The numbers that follow are not calculations or measurements: all are machine-learned estimates of what the specified method would give. Some random noise has been added.

As for an extra Cr atom between lattice sites with an interstitial Co atom as its nearest neighbour in silicon, the pair stabilization energy (energy saved by combining two neutral defects into a neutral complex) with ML-HSE06 comes out at 1.2 eV.
Based on ML-HSE06, the defect binding energy (pair and separate parts all uncharged, positive means bound) for Fe at an interstitial site with the W_i defect as its nearest neighbour in wurtzite AlN is estimated at 1.26 eV.
Note that the ML-HSE06 binding energy (separated minus paired, all defects neutral) for substitutional Ti immediately neighbouring an extra Pd atom between lattice sites in Si (Fd-3m) is 2.22 eV.
Here the best-site segregation energy for the K/SiGe(110) heterointerface hosting substitutional S (remark: an idealized interface) is given by ML-r2SCAN as -2.5 eV.
If you need the relaxed separation work (lower of the values for leaving the impurity on the film or on the substrate) for an interface holding 12.5 atoms of B per square nanometre between TiAl(101) and Ti-ended Ti5Si3(0001) (Mn5Si3 structure) (remark: not checked against measurements), ML-r2SCAN gives 3.7 J/m2.
The defect-defect binding energy obtained with ML-HSE06 for a defect pair in zinc-blende CdTe with a single Sc atom replacing Cd next to a single S atom replacing Te (remark: all defects neutral) is 0.88 eV.
Our ML-HSE06 estimate of the pair stabilization energy (energy saved by combining two neutral defects into a neutral complex) for a complex of an interstitial Li atom and a single Au atom replacing Al at nearest-neighbour separation in wurtzite AlN is about 4.4 eV.
Based on ML-HSE06, the defect-pair binding energy (all species neutral, positive for attraction) for the nearest-neighbour configuration of the Ru interstitial and the Cl interstitial in BeO (P63mc) is estimated at 4.3 eV.
Applied to the Cu(111)/B-ended CuAl2-type Mo2B(001) interface after the addition of 9.0e14 Mn atoms per square centimetre (remark: not checked against measurements), ML-r2SCAN gives the work of separation (relaxed separated slabs minus the joined interface, per unit area, with the impurity on its preferred side) as about 3.4 J/m².
The ML-HSE06 functional places the neutral-interstitial binding energy for Nb at an interstitial site added to the vacancy-dopant cluster Bi4V in silicon at 0.75 eV.
Note on a pair of adjacent defects in rock-salt MgO comprising H occupying one O site and one Y atom in place of a host Mg atom (remark: all defects neutral): pair binding energy with ML-HSE06 is 2.98 eV.
With the ML-r2SCAN functional, the relaxed separation work for Bi(0001) on GaN(10-10) (wurtzite structure) with 3.0 atoms/nm² of H where the two meet (remark: not checked against measurements) works out to about 0.62 J/m2.
With the ML-r2SCAN functional, the segregation energy per dopant atom for Mg on a host lattice site where Rh2Si meets Si(111) (remark: an idealized interface) works out to about -3.60 eV.
For the neutral binding energy (referenced to the two isolated neutral defects, positive if pairing is favoured) for SiGe (F-43m) with one Sc atom in place of a host Si atom sitting right next to the Sr-on-Ge substitution, the ML-HSE06 value is about 2.60 eV.
The short answer is that the ML-HSE06 pair dissociation energy (energy needed to split the neutral pair into isolated neutral defects) for the Mo interstitial with one Na atom in an interstitial position as its nearest neighbour in Si is 0.7 eV.
